Approximate values: calculated results with some random noise added.

For a system consisting of P migration by the vacancy mechanism in Ge (Fd-3m, diamond-cubic, on Ge's site, paired with a vacancy of Ge, charge -2, unpaired electrons: 1) (remark: At the lowest form or the saddle a carrier is only weakly bound, and spreads over much of the supercell), the approximate DFT (r2SCAN) migration barrier (in all three dimensions) is 0.64 eV.
The approximate DFT (r2SCAN) value of the transition level above valence band (+4/+3) for Ga on Al's site next to N on O's site in α-Al2O3 (R-3c) (remark: Ga_Al–N_O(+4) may not be converged) is -0.59 eV.
The approximate r²SCAN+rVV10 with HSE06 band edges value of the valence offset (film less substrate) for BeSiN2(100) (Pna2_1) with a LaBO3(011) (Pnma) overlayer is about -1.7 eV.
Estimated segregation energy (from the interior of GaAs) for Sn substituting for Ga or In at the In0.5Ga0.5P/GaAs(001) interface (at a coverage of 1.56 × 10¹⁴ atoms cm⁻²) (approximate hybrid DFT (HSE06)): 0.0 eV.
This section concerns selenium substituted for germanium or silicon at the interface of Si0.5Ge0.5 grown on Si(111) (at a coverage of 1.95 × 10¹⁴ atoms cm⁻²) (remark: the alloy is an ordered stand-in), whose segregation energy (from the interior of Si) in approximate hybrid DFT (HSE06) is 0.02 eV.
For Ge on C's site next to P on C's site in C (Fd-3m), the approximate DFT (r2SCAN) lowest energy found relative to the nearest pair (charge +1, 3.56 Å apart) is -2.14 eV.
For reference, the approximate hybrid DFT (HSE06) binding energy (positive if they attract) (between neutral defects) for an oxygen divacancy in hexagonal lanthana (P-3m1) is -0.1 eV.
